A fitted model's guesses for real and hypothetical materials (not calculations):

P21 HfZrO4(102) [ferroelectric hafnia (210)] grown on Fm-3m CaS(100)
functional: ML-r2SCAN+rVV10 with HSE06 band edges
ΔEv (HfZrO4 relative to CaS): -1.9 eV